Machine-learning estimates for real and hypothetical materials (not first-principles results).

ML-DFT-r2SCAN run on monoclinic Rb3Nd(PO4)2 (P2_1/m, No. 11), (111) surface plane finished: surface formation energy = 0.46 J/m²
ML-DFT-r2SCAN run on tetragonal Hf4WRu5 (P4/m, No. 83), (210) surface plane finished: surface formation energy = 2.73 J/m²
ML-DFT-r2SCAN run on ZrPdAs (Pmmn), (001) surface finished: surface formation energy = 1.36 J/m²
ML-DFT-r2SCAN run on orthorhombic Ta3O7(PO4) (P2_12_12_1, No. 19), (100) surface plane finished: surface formation energy = 0.96 J/m²